Properties predicted by machine learning for known or invented materials (not first-principles results):

[ML-DFT-r2SCAN] Y2NiPd (space group Amm2, No. 38): volume = 21.2 Å³/atom
[ML-r²SCAN+rVV10] SrRh2Ag2 (space group I4/mmm): mean interband ε2 from 800 to 2500 nm = 31.7